Output of a DFT surrogate for possibly hypothetical materials (not first-principles results)

We ran ML-r2SCAN with HSE06 band edges on interstitial O in SiO2 [Imm2] (remark: further charges may be stable) and found that its (+1/0) thermodynamic transition level above the valence band edge is 0.94 eV. We ran ML-hybrid DFT (HSE06) on the germanium vacancy (VGe) in GeSb4S7 [P-3m1] (remark: further charges may be stable) and found that its (+1/0) thermodynamic transition level above the valence band edge is 0.14 eV. When a native magnesium interstitial (Mg_i) in SnMg7Te8 [R3m] is calculated with ML-hybrid DFT (HSE06) (remark: further charges may be stable), the (+1/0) thermodynamic transition level above the valence band edge is 1.47 eV. We ran ML-r2SCAN with HSE06 band edges on Si on Ga's site in CaGa2O4 [Pna21] (remark: further charges may be stable) and found that its (+1/0) thermodynamic transition level above the valence band edge is 4.92 eV. When Se on Cl's site in BiOCl [P4/nmm] is calculated with ML-r2SCAN+rVV10 with HSE06 band edges (remark: further charges may be stable), the (+1/0) thermodynamic transition level above the valence band edge is 1.12 eV. When Mo on Ta's site in SrAgTaO4 [P21] is calculated with ML-r2SCAN with HSE06 band edges (remark: further charges may be stable), the (+1/0) thermodynamic transition level above the valence band edge is 2.44 eV. When a selenium-on-rubidium antisite (SeRb) in Rb2Be3Se4 [Ibam] is calculated with ML-DD-RSH-CAM (remark: further charges may be stable), the (+1/0) thermodynamic transition level above the valence band edge is 1.12 eV. When a silicon substitutional on aluminum (SiAl) in GaAlSb2 [R3m] is calculated with ML-DD-RSH-CAM (remark: further charges may be stable), the (+1/0) thermodynamic transition level above the valence band edge is 1.15 eV. We ran ML-DD-RSH-CAM on dysprosium at the silver position in AgRaTeF [P4/nmm] (remark: further charges may be stable; 4f levels left out) and found that its (+1/0) thermodynamic transition level above the valence band edge is 2.24 eV. When a native tellurium interstitial (Te_i) in Be2CoTe3 [Imm2] is calculated with ML-r2SCAN+rVV10 with HSE06 band edges (remark: further charges may be stable), the (+1/0) thermodynamic transition level above the valence band edge is 0.32 eV. When the oxygen vacancy (VO) in ScIn3O6 [P1] is calculated with ML-hybrid DFT (HSE06) (remark: further charges may be stable), the (+1/0) thermodynamic transition level above the valence band edge is 2.87 eV. We ran ML-hybrid DFT (HSE06) on a platinum substitutional on magnesium (PtMg) in Mg4CdS5 [I-4m2] (remark: further charges may be stable) and found that its (+1/0) thermodynamic transition level above the valence band edge is 0.97 eV. When a hafnium substitutional on scandium (HfSc) in Sr2ScGaS5 [Cmc21] is calculated with ML-r2SCAN with HSE06 band edges (remark: further charges may be stable), the (+1/0) thermodynamic transition level above the valence band edge is 2.57 eV. We ran ML-r2SCAN with HSE06 band edges on the hafnium vacancy (VHf) in Mn2HfN3 [P-1] (remark: further charges may be stable) and found that its (+1/0) thermodynamic transition level above the valence band edge is 0.63 eV. We ran ML-hybrid DFT (HSE06) on a fluorine substitutional on sulfur (FS) in Sc3InS6 [R3] (remark: further charges may be stable) and found that its (+1/0) thermodynamic transition level above the valence band edge is 2.44 eV. When the oxygen vacancy (VO) in Bi2CdO6 [P321] is calculated with ML-hybrid DFT (HSE06) (remark: further charges may be stable), the (+1/0) thermodynamic transition level above the valence band edge is 1.22 eV. When a tellurium-on-sodium antisite (TeNa) in Na4SnTe4 [P-421c] is calculated with ML-hybrid DFT (HSE06) (remark: further charges may be stable), the (+1/0) thermodynamic transition level above the valence band edge is 0.90 eV. We ran ML-hybrid DFT (HSE06) on the hydrogen interstitial (H_i) in BaZn2As2 [P-3m1] (remark: further charges may be stable) and found that its (+1/0) thermodynamic transition level above the valence band edge is 0.49 eV. When a zinc-on-germanium antisite (ZnGe) in Na2ZnGe2S6 [Cc] is calculated with ML-r2SCAN with HSE06 band edges (remark: further charges may be stable), the (+1/0) thermodynamic transition level above the valence band edge is 0.81 eV. When a tungsten-on-barium antisite (WBa) in Ba5W2N7 [P-1] is calculated with ML-hybrid DFT (HSE06) (remark: further charges may be stable), the (+1/0) thermodynamic transition level above the valence band edge is 1.42 eV. We ran ML-r2SCAN with HSE06 band edges on an oxygen substitutional on arsenic (OAs) in Sr2Zn2As3 [C2/m] (remark: further charges may be stable) and found that its (+1/0) thermodynamic transition level above the valence band edge is 0.35 eV. When a chlorine substitutional on oxygen (ClO) in KCrUO6(NO3) [Cm] is calculated with ML-r2SCAN with HSE06 band edges (remark: further charges may be stable), the (+1/0) thermodynamic transition level above the valence band edge is 2.02 eV. When F on O's site in ZrO2 [Pca21] is calculated with ML-r2SCAN with HSE06 band edges (remark: further charges may be stable), the (+1/0) thermodynamic transition level above the valence band edge is 5.00 eV. When a native plutonium interstitial (Pu_i) in NaLiPu2Cu2S6 [F222] is calculated with ML-hybrid DFT (HSE06) (remark: further charges may be stable), the (+1/0) thermodynamic transition level above the valence band edge is 1.26 eV. When the tellurium vacancy (VTe) in Mg5Te4S [Immm] is calculated with ML-DD-RSH-CAM (remark: further charges may be stable), the (+1/0) thermodynamic transition level above the valence band edge is 1.55 eV. When the iridium vacancy (VIr) in IrSiS [P21/c] is calculated with ML-r2SCAN+rVV10 with HSE06 band edges (remark: further charges may be stable), the (+1/0) thermodynamic transition level above the valence band edge is 0.76 eV. When a native hydrogen interstitial (H_i) in H4C5NCl3O2 [P-1] is calculated with ML-DD-RSH-CAM (remark: further charges may be stable), the (+1/0) thermodynamic transition level above the valence band edge is 3.37 eV. When a tungsten substitutional on antimony (WSb) in Mg2SbN3 [Cmc21] is calculated with ML-r2SCAN with HSE06 band edges (remark: further charges may be stable), the (+1/0) thermodynamic transition level above the valence band edge is 2.63 eV. We ran ML-hybrid DFT (HSE06) on an antimony substitutional on oxygen (SbO) in Au2ZnO6 [P42/mnm] (remark: further charges may be stable) and found that its (+1/0) thermodynamic transition level above the valence band edge is 1.27 eV. We ran ML-hybrid DFT (HSE06) on a tantalum substitutional on zinc (TaZn) in SrZn2(AsO4)2 [P21/c] (remark: further charges may be stable) and found that its (+1/0) thermodynamic transition level above the valence band edge is 4.24 eV. When the hydrogen interstitial (H_i) in HgCdSe2 [Pmn21] is calculated with ML-r2SCAN+rVV10 with HSE06 band edges (remark: further charges may be stable), the (+1/0) thermodynamic transition level above the valence band edge is 0.63 eV. When the selenium vacancy (VSe) in HfOSe [P213] is calculated with ML-DD-RSH-CAM (remark: further charges may be stable), the (+1/0) thermodynamic transition level above the valence band edge is 2.47 eV.